# Values estimated by a neural network for real and hypothetical materials (not calculations)

ML-r2SCAN+D4 predicts that the (11-26) surface of trigonal Al3ScY2S9 (#163) has an E_vac − E_VBM of 6.36 eV.

ML-DFT-r2SCAN predicts that the (112) surface of tetragonal ordered Hf0.5Ti0.5O2 (#88) (from the bulk band edges) has an E_vac − E_VBM of 7.61 eV.

ML-r2SCANh predicts that monoclinic In2MgGeAs4 (#6) has a static dielectric constant of 13.6.

ML-r2SCAN+rVV10 gives triclinic C15H10Br2ClHgN3O (#2) a predicted band gap of 2.22 eV.

ML-r2SCAN+rVV10 gives V(110) on Li2O(111) (antifluorite structure) (remark: this method failed a lab check) an interface separation energy of 0.81 J m-2.

ML-r2SCAN+rVV10 predicts that tetragonal ordered Mg0.25Hg0.25Zn0.5S (#121) has a formation energy of -0.94 eV atom⁻¹.

ML-DFT-r2SCAN gives the (103) surface of tetragonal Ce3As4 (#129) a surface energy σ of 0.89 J m-2.

ML-DFT-r2SCAN predicts that Ba3AgSbO6 (C2) has an isotopically pure average lattice thermal conductivity at 300 K (r2SCAN, BTE) of 1.54 W m-1 K-1.

ML-DFT-r2SCAN gives Mn and Cr on each other's sites in CrMn3Ge (Cm) (charge: 0) a site-exchange energy for two neighboring atoms of -0.06 eV.

ML-r2SCAN with HSE06 band edges predicts that Nb3Pt/AlGaN2(0001) (remark: this method failed a lab check) has an n-SBH of 1.11 eV.

ML-DFT-r2SCAN gives the a-HfO2/CuTa interface (remark: a learned potential made the glass; this method failed a lab check) an eWF of 3.87 eV.

ML-r2SCAN+rVV10 gives melt-quenched amorphous Sn0.5Si0.37Hf0.07P0.06O2.03 (remark: a learned potential made the glass) a density ρ of 4.76 g/cc.